# Learned estimates of DFT results (not simulated directly)

compound, symmetry, functional, remark, result
CaB2O4(101)/PtS2(0001) heterojunction, -, ML-r2SCAN+rVV10 with HSE06 band edges, -, valence-band offset (CaB2O4 minus PtS2) -2.34 eV
a-AgMgGeS (atomic ratio Ag:Mg:Ge:S = 13:8:23:56), -, ML-r2SCAN+rVV10, a learned potential made the glass, mass per unit volume 3.78 g/cc
C9H12F9OP, P-1, ML-r2SCAN+rVV10, -, effective mass of electrons 5.4 m₀
a-La28.4Bi8Al3.6O60, -, ML-r2SCAN with HSE06's shift, a learned potential made the glass; this method failed a lab check, estimated Tauc optical gap 3.61 eV
Nb3Rh2, I4/mmm, ML-r2SCAN meta-GGA, -, ωp 5.24 eV
a-In32Zn4.9Ga4.1O59, -, ML-r2SCAN+rVV10, a learned potential made the glass, mass per unit volume 6.65 g/cc
junction between BiScO3 and SrxPb1−xHfO3 (x = 0.5) grown on KTa0.25Nb0.75O3(001), -, an ML model of a dielectric-dependent hybrid + SOC, this method failed a lab check, valence-band offset (BiScO3 minus Sr0.5Pb0.5HfO3) 0.05 eV
Ac2O6PdSi, #14, ML-r2SCAN meta-GGA, -, ε(0) 20.6